Machine-learning estimates, not calculations

Within surrogate r²SCAN+rVV10, platinum diphosphide (100) on top of magnesium germanium arsenide (100) is found to have a work per unit area to separate the interface into two free surfaces of 1.54 J/m^2.
Within surrogate r²SCAN+rVV10, V<sub>3</sub>B<sub>2</sub> (110) on top of ilmenite-type calcium stannate (01-12) (remark: this method failed a lab check: work of separation) is found to have a work per unit area to separate the interface into two free surfaces of 3.12 J/m^2.
Within surrogate r²SCAN+rVV10, I4/mmm Pa(101) on P6/mmm ScB2(11-20) is found to have a work per unit area to separate the interface into two free surfaces of 4.51 J/m^2.
Fm-3m Pt(110) on Pnma Ir2Si(001) was studied in surrogate r²SCAN+rVV10, where its work per unit area to separate the interface into two free surfaces equals 3.84 J/m^2.
Cu<sub>3</sub>Al (001) on top of calcium metaantimonate (10-12) was studied in surrogate r²SCAN+rVV10 (remark: this method failed a lab check: work of separation), where its work per unit area to separate the interface into two free surfaces equals 2.1 J/m^2.
titanium disilicide (010) (Fddd) on top of lithium zinc nitride (110) was studied in surrogate r²SCAN+rVV10 (remark: this method failed a lab check: work of separation), where its work per unit area to separate the interface into two free surfaces equals 2.02 J/m^2.
IrGe (001) on top of indium (101) was studied in surrogate r²SCAN+rVV10, where its work per unit area to separate the interface into two free surfaces equals 1.87 J/m^2.
Within surrogate r²SCAN+rVV10, CaGeN<sub>2</sub> (110) on top of antimony telluride (0001) is found to have a work per unit area to separate the interface into two free surfaces of 0.39 J/m^2.
Within surrogate r²SCAN+rVV10, ErMg (111) on top of yttrium orthoaluminate (110) (remark: this method failed a lab check: work of separation) is found to have a work per unit area to separate the interface into two free surfaces of 2.23 J/m^2.
ruthenium dioxide (101) on top of trigonal silica (01-11) was studied in surrogate r²SCAN+rVV10 (remark: this method failed a lab check: work of separation), where its work per unit area to separate the interface into two free surfaces equals 1.6 J/m^2.
nickel chloride (0001) on top of praseodymium oxytelluride (101) was studied in surrogate r²SCAN+rVV10, where its work per unit area to separate the interface into two free surfaces equals 0.3 J/m^2.
Within surrogate r²SCAN+rVV10, molybdenum phosphide (10-10) on top of silver indium telluride (001) (remark: this method failed a lab check: work of separation) is found to have a work per unit area to separate the interface into two free surfaces of 0.99 J/m^2.